Surrogate-model predictions

Within surrogate DFT-HSE06, the (W_{C} + Naᵢ) complex in 3C-SiC is found to have an Eb for (W_{C}-Naᵢ)[+2] formed from W_{C}[+1] + Naᵢ[+1] (isolated defects minus complex) of -0.09 eV. Within ML-estimated DFT-r2SCAN, Wᵢ migration in SrTiO₃ [I4/mcm] (tetragonal, 2+ charge state) is found to have a migration barrier of 1.85 eV. Within ML-estimated DFT-HSE06, the (Ca_{W} + Ta_{W}) complex in 2H-WSe₂ [P6₃/mmc] is found to have an Eb for (Ca_{W}-Ta_{W})[0] formed from Ca_{W}[0] + Ta_{W}[−1] + h⁺ (isolated defects minus complex) of 0.59 eV. Interstitial vanadium diffusion in Si₂N₂O [Cmc2₁] (orthorhombic, 3+ charge state) was studied in estimated DFT-r2SCAN, where its migration barrier equals 0.89 eV. Within ML-DFT-HSE06, Re on Hf's site next to S on O's site in monoclinic HfO2 [P21/c] is found to have an Eb for Fermi energy at the conduction band edge (isolated defects minus complex) of 1.19 eV. The (Be_{Ga} + Nb_{Ga}) complex in wurtzite GaN [P6₃mc] was studied in ML-estimated DFT-HSE06 (remark: shallow levels aren't counted), where its (0/−1) defect level below the bottom of the conduction band equals 0.03 eV. The (Ag_{In} + Ca_{In}) complex in bixbyite In₂O₃ was studied in ML-DFT-HSE06 (remark: shallow levels aren't counted), where its (+1/0) defect level above the top of the valence band equals 0.53 eV. Within surrogate DFT-HSE06, the (Y_{Al} + Clᵢ) complex in alpha-Al₂O₃ [R-3c] (remark: shallow levels aren't counted) is found to have a (+2/+1) defect level below the bottom of the conduction band of 7.61 eV. Within surrogate DFT-r2SCAN, B migration by the vacancy mechanism in ZnTe [F-43m] (zinc-blende, on Zn's site, paired with a vacancy of Zn, charge -1) is found to have a migration barrier of 1.82 eV. The (Ga_{O} + Ge_{Zr}) complex in baddeleyite (ZrO₂) was studied in estimated DFT-HSE06, where its Eb for neutral defects (isolated defects minus complex) equals 1.95 eV. The (B_{Ge} + Zn_{Ge}) complex in diamond-cubic Ge was studied in estimated DFT-HSE06, where its Eb for Fermi energy at mid-gap (isolated defects minus complex) equals -0.6 eV. The (Sn_{Al} + Feᵢ) complex in wurtzite AlN was studied in ML-predicted DFT-HSE06 (remark: shallow levels aren't counted), where its (+2/+1) defect level below the bottom of the conduction band equals 3.01 eV. Within ML-estimated DFT-r2SCAN, vacancy-assisted diffusion of substitutional Sc on Si sites in Si [Fd-3m] (diamond-cubic, neutral charge state) is found to have a migration barrier of 2.25 eV. Within surrogate DFT-HSE06, Zn at the B position adjacent to O at an interstitial site in c-boron nitride is found to have an Eb for (Zn_{B}-Oᵢ)[0] formed from Zn_{B}[0] + Oᵢ[0] (isolated defects minus complex) of 0.58 eV. Within ML-estimated DFT-HSE06, the (Ag_{Zn} + Cuᵢ) complex in zincite (ZnO) (remark: shallow levels aren't counted) is found to have a (+1/0) defect level above the top of the valence band of 1.39 eV. The (Sn_{Ga} + Gaᵢ) complex in beta-Ga₂O₃ [C2/m] was studied in ML-predicted DFT-HSE06, where its Eb for neutral defects (isolated defects minus complex) equals -0.23 eV. Within ML-DFT-HSE06, the (Si_{O} + Hᵢ) complex in cuprite (Cu₂O) (remark: shallow levels aren't counted) is found to have a (+1/0) defect level above the top of the valence band of 0.97 eV. Within surrogate DFT-HSE06, the (V_{O} + Fᵢ) complex in low quartz (SiO₂) is found to have an Eb for (V_{O}-Fᵢ)[+1] formed from V_{O}[+2] + Fᵢ[−1] (isolated defects minus complex) of 4.79 eV. Ru migration by the interstitial mechanism in HfSiO4 [I41/amd] (zircon-type, charge 0) was studied in estimated DFT-r2SCAN, where its migration barrier equals 1.1 eV. The (F_{O} + Na_{Sn}) complex in rutile SnO₂ [P4₂/mnm] was studied in ML-predicted DFT-HSE06, where its Eb for (F_{O}-Na_{Sn})[+2] formed from F_{O}[+1] + Na_{Sn}[+1] (isolated defects minus complex) equals 0.7 eV. Within ML-predicted DFT-HSE06, the (Cu_{Hf} + Zn_{Hf}) complex in HfZrO₄ [Pc] (chemically ordered alloy) (remark: shallow levels aren't counted) is found to have a (0/−1) defect level above the top of the valence band of 0.91 eV. The (F_{P} + W_{Ga}) complex in cubic GaP was studied in surrogate DFT-HSE06, where its Eb for neutral defects (isolated defects minus complex) equals 1.23 eV. Within ML-predicted DFT-HSE06, the (Zn_{Ti} + Coᵢ) complex in anatase (TiO₂) (remark: shallow levels aren't counted) is found to have a (+4/+3) defect level above the top of the valence band of 0.46 eV. Vacancy-assisted diffusion of substitutional Si on N sites in TiN [Fm-3m] (rock-salt) was studied in estimated DFT-r2SCAN, where its migration barrier equals 4 eV. The (B_{Si} + C_{Si}) complex in β-Si₃N₄ [P6₃/m] was studied in ML-predicted DFT-HSE06 (remark: shallow levels aren't counted), where its (−1/−2) defect level above the top of the valence band equals 4.54 eV. Vacancy-assisted diffusion of substitutional H on Mo sites in Mo [Im-3m] (bcc) was studied in ML-predicted DFT-r2SCAN, where its migration barrier equals 0.95 eV. Within surrogate DFT-HSE06, the (Ca_{La} + P_{La}) complex in rhombohedral LaAlO₃ [R-3c] (remark: shallow levels aren't counted) is found to have a (+2/+1) defect level above the top of the valence band of 0.29 eV. Vacancy-assisted diffusion of substitutional Ni on Mg sites in MgO [Fm-3m] (rock-salt, 1- charge state) was studied in ML-predicted DFT-r2SCAN, where its migration barrier equals 2.21 eV. Within ML-estimated DFT-r2SCAN, Hᵢ migration in BAs [F-43m] (zinc-blende, 1- charge state) is found to have a migration barrier of 1 eV. The (Coᵢ + Fᵢ) complex in cubic Y₂O₃ [Ia-3] was studied in ML-DFT-HSE06 (remark: shallow levels aren't counted), where its (0/−1) defect level above the top of the valence band equals 4.54 eV. Sbᵢ migration in CaF₂ [Fm-3m] (fluorite-type, 3+ charge state) was studied in ML-predicted DFT-r2SCAN, where its migration barrier equals 2.11 eV. Sb on Si's site next to interstitial vanadium (V, which isn't a vacancy) in zinc-blende SiGe [F-43m] (an ordered alloy) was studied in ML-estimated DFT-HSE06, where its Eb for (Sb_{Si}-vanadiumᵢ)[+1] formed from Sb_{Si}[+1] + vanadiumᵢ[0] (isolated defects minus complex) equals 0.16 eV.